Machine-learning estimates, not calculations

formula; method; remark; interfacial work of separation [J m⁻²]
Ir(001) in contact with OsO2(101) (rutile structure); ML-predicted r2SCAN+rVV10; this method has passed no lab check, and failed one on pairs that react; 3.2
CuInO2(01-12) covered by LaYO3(001); ML-predicted r2SCAN+rVV10; -; 1.43
Bi2GeTe4(0001) covered by NaCl(110); ML-predicted r2SCAN+rVV10; -; 0.24
Fd-3m Ti2C(111) on P-3m1 TiS2(0001); ML-predicted r2SCAN+rVV10; this method failed a lab check: work of separation; 3.94
YSe(100) covered by ZrAl3(001); ML-predicted r2SCAN+rVV10; -; 1.93
orthorhombic perovskite BaTiO3(010) covered by NaCl(100); ML-predicted r2SCAN+rVV10; -; 0.53
MgPdF6(0001) covered by PtCoO2(0001); ML-predicted r2SCAN+rVV10; this method failed a lab check: work of separation; 4.17
6H SiC(0001)B covered by Tl2O(0001); ML-predicted r2SCAN+rVV10; -; 1.2